# A fitted model's guesses for materials that may not exist

Compound  Functional  Remark  Work of interfacial separation [J m-2]
cubic TiRu(100)/cubic CaO(100) stack  ML-r2SCAN+rVV10  this method failed a lab check  1.43
tetragonal Zr3Te(100)/TiSi2(111) [Fddd] stack  ML-r2SCAN+rVV10  this method failed a lab check  3.15
hexagonal ZnO(11-20)/orthorhombic InVO4(011) stack  ML-r2SCAN+rVV10  this method failed a lab check  1.03
cubic BaMoO3(111)/orthorhombic Sr2PdO3(001) stack  ML-r2SCAN+rVV10  this method failed a lab check  2.06
tetragonal W5Si3(100)/cubic PbS(100) stack  ML-r2SCAN+rVV10  this method failed a lab check  1.54
cubic Cu3NbS4(110)/tetragonal ZnGeP2(110) stack  ML-r2SCAN+rVV10  this method failed a lab check  0.87
cubic CdTe(111)B/hexagonal MoTe2(0001) stack, lattice match 2  ML-r2SCAN+rVV10  this method failed a lab check  0.30
tetragonal TaRu(111)/hexagonal ZnO(0001)A stack  ML-r2SCAN+rVV10  this method failed a lab check  3.84
tetragonal Zr3Te(110)/cubic GeTe(100) stack  ML-r2SCAN+rVV10  this method failed a lab check  3.08
cubic AuZn(111)/tetragonal TeO2(100) stack  ML-r2SCAN+rVV10  this method failed a lab check  0.99
hexagonal TiB2(0001)/rhombohedral In6WO12(12-3-1) stack, lattice match 2  ML-r2SCAN+rVV10  this method failed a lab check  3.99
cubic TaN(100)/cubic AuZn(100) stack  ML-r2SCAN+rVV10  this method failed a lab check  2.09
cubic Pd(111)/cubic Si(100) stack  ML-r2SCAN+rVV10  this method failed a lab check  4.23
tetragonal Zr2Ni(110)/tetragonal CuGaS2(101) stack  ML-r2SCAN+rVV10  this method failed a lab check  3.00
Cm ScAl3N4(010) [wurtzite (11-20)] on Pnma SrNbO3(100)  ML-r2SCAN+rVV10  this method failed a lab check  2.46
P3121 Te(10-10) on R-3c Al2O3(01-12)  ML-r2SCAN+rVV10  this method failed a lab check  0.39